crystal, symmetry, case, functional, unrelaxed formation energy [eV]
Ir₂Bi₅O₁₂, "C2/m, #12", "V_O (q = 0), O-rich", ML-DFT (r2SCAN), 2.70
GaPdV, "P6̄2m, #189", "Vac_V (q = 0), V-rich", ML-DFT (r2SCAN), 1.81
LuIGe₃, "P2/c, #13", "V_Lu (q = 0), Lu-rich", ML-DFT (r2SCAN), 4.27
Bi₈PTe₄S₃, "R3̄m, #166", "V_Bi (q = 0), Bi-rich", ML-r2SCAN+rVV10, 0.56
Sn₂CaSr₃, "Ibam, #72", "V_Ca (q = 0), Ca-rich", ML-DFT (r2SCAN), 2.53
Ca₉NbTa₂, "P4/mmm, #123", "V_Nb (q = 0), Nb-rich", ML-DFT (r2SCAN), 1.05
Al₈Cu₄Th, "I4/mmm, #139", "V_Al (q = 0), Al-rich", ML-DFT (r2SCAN), 0.75
ZnPt₂Sc, "Fm3̄m, #225", "V_Sc (q = 0), Sc-rich", ML-DFT (r2SCAN), 3.57
HfO2, I4/m, "neutral Hf vacancy, Hf-rich", ML-r2SCAN+U, 19.3
NiCo₁₂La₂₁, "P4̄3n, #218", "V_La (q = 0), La-rich", ML-DFT (r2SCAN), 2.17
Zn₃Ti, "P4̄2₁m, #113", "V_Zn (q = 0), Zn-rich", ML-DFT (r2SCAN), 1.51
LiCdSb, F-43m, "neutral Sb vacancy, Sb-rich", ML-DFT (r2SCAN), 3.43
Ga₃In₃Se₂S₉, "Cm, #8", "V_Ga (q = 0), Ga-rich", ML-r2SCAN+rVV10, 5.2
Nb₅Np₂O₉, "P4/mmm, #123", "V_O (q = 0), O-rich", ML-DFT (r2SCAN), 6.0
GaPd₂La, "P6₃/mmc, #194", "V_La (q = 0), La-rich", ML-DFT (r2SCAN), 4.04
MgLiF₃, "Pm3̄m, #221", "V_Mg (q = 0), Mg-rich", ML-DFT (r2SCAN), 14.9